Estimates, from a fitted model

# ML-estimated bulk modulus [GPa]; ML-estimated enthalpy of formation ΔH_f [eV atom⁻¹]; ML-estimated elastic modulus E [GPa]
BaBrCl: 31.6 -2.83 36
Mn2NZr4 (Fd-3m, no. 227): 145 -0.68 180
Rh3Y: 164 -0.52 170
HGa2C2: 59 0.16 100
Tb2Te3: 54 -1.60 69
F9MnRb3Re: 40.7 -2.85 51
BaBr6Rb4: 14.8 -2.18 19
Ce2Co7Al3 (P6/mmm): 130 -0.40 150
ClOs: 60 -0.16 65
Ag3Ge3O12V2: 92 -1.69 90
H2Ni: 144 0.01 160
NbTiSi0.05Al0.95C: 170 -0.69 290
In3Sb2Te: 44.8 -0.22 53
Ca3Ce2CoHO9: 113 -2.99 130
EuRh4Sb12: 92 -0.46 120
Fe4Nb2Se9: 36.9 -0.62 55
Cs0.8Tl1.2B4O7: 31.1 -2.37 41
F9NiPbSb: 41.3 -2.31 55
Ti3Si0.12Ge0.88C2: 185 -0.91 320
Mn2O7Os2: 174 -1.49 190
K1.17Na0.83MgC2O6: 56 -2.14 76
BaCd2H4O10P2: 59 -2.03 74
As2Ga2Yb: 69 -0.76 100
RbI3: 6.3 -0.86 10
Ir0.12Os0.88: 399 -0.04 655
Li10O3: 37.6 -1.34 51
EuO8Rb3V2: 52 -2.70 63
O4TaTl: 174 -2.16 150
Cu0.99Ag2.01SbS4: 55 -0.21 45
CsHoO2: 86 -3.00 120
Cs2SeBr6: 14.1 -1.08 18
LaHO3: 86 -2.28 80